Machine-learning estimates for materials that may not exist (not calculations).

When a-Ta-Sn-B (17 at.% Sn and 9 at.% B, balance Ta) is calculated with ML-DFT (r2SCAN) (remark: a learned potential made the glass; the modulus is about 15% above a fully relaxed glass's), the Young's modulus is 142 GPa.

We ran ML-DFT (r2SCAN) on trigonal Ta₃AuO₂ [No. 164] and found that its bulk modulus is 230 GPa.

When a cobalt disilicide (111) contact to monolayer palladium diselenide is calculated with ML-r2SCAN+rVV10, the unrelaxed work of separation is 2.1 J/m².

We ran ML-r2SCAN with HSE06's shift on amorphous Ta54Nb46 oxynitride with 12% N (remark: a learned potential made the glass; this method failed a lab check) and found that its estimated Tauc gap is 3.8 eV.